Sc6TeO12 in R-3, missing scandium atom by ML-r2SCAN with HSE06 band edges (remark: further charges may be stable) -> transition level above valence band (+1/0) 1.6 eV
MgS in P3221, As on S's site by ML-r2SCAN+rVV10 with HSE06 band edges (remark: further charges may be stable) -> transition level above valence band (+1/0) 1.3 eV
sperrylite (PtAs2), oxygen incorporated on the arsenic sublattice by ML-r2SCAN with HSE06 band edges (remark: further charges may be stable) -> transition level above valence band (+1/0) 0.5 eV
strontium sulfide SrS in Fm-3m, holmium incorporated on the strontium sublattice by ML-HSE06 (remark: further charges may be stable; 4f levels left out) -> transition level above valence band (+1/0) 3.5 eV
titanium oxide TiO2 in P2_1/c, gallium incorporated on the titanium sublattice by ML-r2SCAN with HSE06 band edges (remark: further charges may be stable) -> transition level above valence band (+1/0) 0.4 eV
Ga27As26N in P1, interstitial H by ML-HSE06 (remark: further charges may be stable) -> transition level above valence band (+1/0) 1.0 eV
ordered Ba0.75Ca0.25O in Cmmm, barium antisite on the calcium site by ML-r2SCAN with HSE06 band edges (remark: further charges may be stable) -> transition level above valence band (+1/0) 0.1 eV
Be4S3Se in P-4m2, Se vacancy by ML-r2SCAN with HSE06 band edges (remark: further charges may be stable) -> transition level above valence band (+1/0) 2.2 eV
Al4C2OTe in I-4, arsenic incorporated on the aluminum sublattice by ML-r2SCAN with HSE06 band edges (remark: further charges may be stable) -> transition level above valence band (+1/0) 1.3 eV
HgSbTe in P2_1/c, fluorine incorporated on the tellurium sublattice by ML-r2SCAN with HSE06 band edges (remark: further charges may be stable) -> transition level above valence band (+1/0) 0.4 eV
calcium aluminum oxide Ca4Al6O13 in I-43m, nitrogen incorporated on the oxygen sublattice by ML-r2SCAN with HSE06 band edges (remark: further charges may be stable) -> transition level above valence band (+1/0) 0.9 eV
KErP2S7 in P2_1/c, fluorine incorporated on the sulfur sublattice by ML-r2SCAN+rVV10 with HSE06 band edges (remark: further charges may be stable; 4f levels left out) -> transition level above valence band (+1/0) 1.8 eV
magnesium telluride MgTe in P6_3/mmc, hydrogen interstitial by ML-r2SCAN+rVV10 with HSE06 band edges (remark: further charges may be stable) -> transition level above valence band (+1/0) 1.1 eV
MoO2Cl2 in Pmc2_1, chlorine antisite on the oxygen site by ML-r2SCAN+rVV10 with HSE06 band edges (remark: further charges may be stable) -> transition level above valence band (+1/0) 2.0 eV
Ca2MgMoO6 in Pm, Mo on Mg's site by ML-HSE06 (remark: further charges may be stable) -> transition level above valence band (+1/0) 3.7 eV
LaBiCu2O2Se2 in P4mm, Zr on La's site by ML-r2SCAN with HSE06 band edges (remark: further charges may be stable) -> transition level above valence band (+1/0) 1.0 eV
Cu2BeSnTe4 in I-42m, Ga on Cu's site by ML-HSE06 (remark: further charges may be stable) -> transition level above valence band (+1/0) 0.5 eV
WSeO in P-6m2, selenium antisite on the tungsten site by ML-r2SCAN+rVV10 with HSE06 band edges (remark: further charges may be stable) -> transition level above valence band (+1/0) 0.4 eV
barium gallium niobium oxide Ba2GaNbO6 in Fm-3m, hydrogen interstitial by ML-HSE06 (remark: further charges may be stable) -> transition level above valence band (+1/0) 4.0 eV
barium plutonium hafnium nitride Ba2PuHfN4 in P4mm, barium antisite on the hafnium site by ML-r2SCAN with HSE06 band edges (remark: further charges may be stable) -> transition level above valence band (+1/0) 0.6 eV
ordered In0.5Al0.5N in Pna2_1, tin incorporated on the indium sublattice by ML-r2SCAN with HSE06 band edges (remark: further charges may be stable) -> transition level above valence band (+1/0) 2.7 eV
scandium bismuth oxide ScBiO3 in R-3c, native oxygen interstitial by ML-DD-RSH-CAM (remark: further charges may be stable) -> transition level above valence band (+1/0) 0.8 eV
Np2Ta3O8S2 in Pnnm, nitrogen incorporated on the oxygen sublattice by ML-HSE06 (remark: further charges may be stable) -> transition level above valence band (+1/0) 0.0 eV
Ca2TiSnSi2O10 in P-1, nitrogen incorporated on the oxygen sublattice by ML-HSE06 (remark: further charges may be stable) -> transition level above valence band (+1/0) 1.9 eV